Machine-learning estimates, not calculations

We ran ML-hybrid DFT (HSE06) on Ta incorporated on the W sublattice adjacent to Nb incorporated on the W sublattice in tungstenite (tungsten disulfide) (P63/mmc) and found that its binding energy (positive if they attract) (Fermi level at mid-gap) is -0.67 eV. We ran ML-predicted hybrid DFT (HSE06) on the Ni interstitial adjacent to the Fe interstitial in ceria (cerium dioxide) (Fm-3m) and found that its binding energy (positive if they attract) (between neutral defects) is 0.52 eV. When the C self-interstitial adjacent to Ti incorporated on the Si sublattice in 4H-silicon carbide (P63mc) is calculated with ML-estimated hybrid DFT (HSE06) (remark: shallow levels aren't counted), the transition level above valence band (-1/-2) is 2.74 eV. We ran ML-predicted hybrid DFT (HSE06) on N incorporated on the O sublattice adjacent to Fe incorporated on the In sublattice in monoclinic IGZO (InGaZnO4) (P2/m) (long-range-ordered alloy) (remark: shallow levels aren't counted) and found that its transition level above valence band (+4/+3) is 0.88 eV. We ran ML-estimated hybrid DFT (HSE06) on Ta incorporated on the Al sublattice adjacent to C incorporated on the Al sublattice in rhombohedral LAO and found that its binding energy (positive if they attract) (C_Al(-1) + Ta_Al(+1) → C_Al–Ta_Al(0)) is 0.89 eV. We ran ML-predicted hybrid DFT (HSE06) on the Ni interstitial adjacent to Cl incorporated on the O sublattice in bixbyite indium(III) oxide (Ia-3) and found that its binding energy (positive if they attract) (between neutral defects) is 0.06 eV. We ran surrogate hybrid DFT (HSE06) on a N vacancy defect adjacent to Sr incorporated on the B sublattice in h-boron nitride (P63/mmc) and found that its binding energy (positive if they attract) (between neutral defects) is 6.53 eV. When the Cr interstitial adjacent to Ba incorporated on the Hf sublattice in monoclinic hafnia is calculated with ML-estimated hybrid DFT (HSE06) (remark: shallow levels aren't counted), the transition level above valence band (-1/-2) is 4.27 eV. When Li on Ga's site next to Mg on Ga's site in zinc-blende GaP (F-43m) is calculated with ML-hybrid DFT (HSE06), the binding energy (positive if they attract) (Li_Ga(0) + Mg_Ga(-1) + h⁺ → Li_Ga–Mg_Ga(0)) is 0.39 eV. When Sn incorporated on the Al sublattice adjacent to Cd incorporated on the Al sublattice in aluminum nitride (AlN) is calculated with ML-hybrid DFT (HSE06), the binding energy (positive if they attract) (Cd_Al(0) + Sn_Al(+1) → Cd_Al–Sn_Al(+1)) is 0.09 eV. We ran ML-estimated hybrid DFT (HSE06) on Nb incorporated on the Ga sublattice adjacent to C incorporated on the N sublattice in gallium nitride (GaN) (remark: shallow levels aren't counted) and found that its transition level above valence band (+1/0) is 2.8 eV. We ran ML-hybrid DFT (HSE06) on the Mn interstitial adjacent to a Zr vacancy defect in baddeleyite (zirconium dioxide) (remark: shallow levels aren't counted) and found that its transition level above valence band (+3/+2) is 0.82 eV. When Hf on La's site next to Mg on La's site in hexagonal La2O3 (P-3m1) is calculated with ML-predicted hybrid DFT (HSE06) (remark: shallow levels aren't counted), the transition level below conduction band (0/-2) is 0.35 eV. When Pt migration by the interstitial mechanism in Ga2O3 (C2/m) (β-phase, charge +1) is calculated with ML-estimated DFT (r2SCAN), the migration barrier is 0.54 eV. We ran ML-hybrid DFT (HSE06) on the Cu interstitial adjacent to a Zn vacancy defect in zinc telluride (ZnTe) and found that its binding energy (positive if they attract) (between neutral defects) is 2.66 eV. When Si on Mo's site next to a vacancy of S in 2H-MoS2 (P63/mmc) is calculated with ML-hybrid DFT (HSE06) (remark: shallow levels aren't counted), the transition level below conduction band (-1/-2) is 0.44 eV. We ran estimated hybrid DFT (HSE06) on the Cu interstitial adjacent to the C self-interstitial in cubic diamond (carbon) and found that its binding energy (positive if they attract) (C_i(0) + Cu_i(+1) → C_i–Cu_i(+1)) is 2.21 eV. When a substitutional In impurity adjacent to a substitutional Ag impurity in silicon (Si) is calculated with ML-predicted hybrid DFT (HSE06), the binding energy (positive if they attract) (Ag_Si(0) + In_Si(-1) → Ag_Si–In_Si(-1)) is 0.87 eV. We ran surrogate hybrid DFT (HSE06) on Zn incorporated on the Ga sublattice adjacent to F incorporated on the As sublattice in gallium arsenide (GaAs) and found that its binding energy (positive if they attract) (F_As(+2) + Zn_Ga(-1) → F_As–Zn_Ga(+1)) is 1.11 eV. When the O interstitial adjacent to a substitutional Zn impurity in germanium (Ge) is calculated with ML-predicted hybrid DFT (HSE06) (remark: shallow levels aren't counted), the transition level below conduction band (-1/-2) is 0.65 eV. When Al on Ge's site next to S on O's site in rutile GeO2 (P42/mnm) is calculated with estimated hybrid DFT (HSE06) (remark: shallow levels aren't counted), the transition level above valence band (+1/0) is 1.26 eV. When Fe diffusing interstitially in rutile tin dioxide (charge state 0) is calculated with ML-predicted DFT (r2SCAN), the migration barrier is 0.41 eV. We ran ML-estimated hybrid DFT (HSE06) on an O vacancy defect adjacent to F incorporated on the O sublattice in magnesium oxide (MgO) and found that its binding energy (positive if they attract) (F_O(+1) + v_O(0) + e⁻ → F_O–v_O(0)) is 0.16 eV. When the In self-interstitial adjacent to Ga incorporated on the P sublattice in indium phosphide (InP) is calculated with ML-predicted hybrid DFT (HSE06) (remark: shallow levels aren't counted), the transition level below conduction band (+1/-1) is 0.16 eV. We ran ML-predicted hybrid DFT (HSE06) on Ga incorporated on the O sublattice adjacent to B incorporated on the Hf sublattice in monoclinic ordered Hf0.5Zr0.5O2 (Pc) (long-range-ordered alloy) (remark: shallow levels aren't counted) and found that its transition level above valence band (+2/0) is 3.24 eV. When the vanadium interstitial adjacent to Sc incorporated on the Ge sublattice in zincblende Si0.5Ge0.5 (F-43m) (long-range-ordered alloy) is calculated with surrogate hybrid DFT (HSE06), the binding energy (positive if they attract) (Sc_Ge(-1) + vanadium_i(+2) → Sc_Ge–vanadium_i(+1)) is 1.07 eV. We ran surrogate hybrid DFT (HSE06) on Zr incorporated on the Si sublattice adjacent to B incorporated on the Si sublattice in beta-silicon nitride (P63/m) and found that its binding energy (positive if they attract) (B_Si(-1) + Zr_Si(0) → B_Si–Zr_Si(-1)) is 0.35 eV. When the O self-interstitial adjacent to Sr incorporated on the Si sublattice in alpha-quartz silica (P3221) is calculated with surrogate hybrid DFT (HSE06), the binding energy (positive if they attract) (Sr_Si(0) + O_i(0) → Sr_Si–O_i(0)) is 2.63 eV. We ran ML-predicted DFT (r2SCAN) on diffusion of the N(As)-Vac(As) complex in aluminum arsenide (AlAs) (charge state +1) and found that its migration barrier is 2.66 eV. We ran ML-hybrid DFT (HSE06) on the Na interstitial adjacent to Hf incorporated on the Si sublattice in zircon (ZrSiO4) and found that its binding energy (positive if they attract) (between neutral defects) is 0.29 eV. When the Na interstitial adjacent to Si incorporated on the Al sublattice in α-aluminum oxide is calculated with surrogate hybrid DFT (HSE06), the binding energy (positive if they attract) (between neutral defects) is 2.95 eV. We ran surrogate DFT (r2SCAN) on diffusion of the Mg(Ag)-Vac(Ag) complex in silver (Ag) and found that its migration barrier is 0.58 eV.